1. FePdF₆ (P4/mbm, tetragonal): ML-r2SCAN electron effective mass m* 1.54 m_e
2. Co(0001) on TaN-ended Ta2N(10−11) (ε-Fe2N structure): ML-r2SCAN+rVV10 (remark: this method failed a lab check) W_sep 3.25 J m⁻²
3. Ga₄Mg₃Y₂Ba₃O₁₅ (P1̄, triclinic): ML-r2SCAN ΔEf -2.85 eV atom⁻¹
4. Fe₄V₃ (R3̄, rhombohedral), Fe and V on each other's sites, charge: 0: ML-r2SCAN swap energy ΔE_swap for two nearby atoms 0.10 eV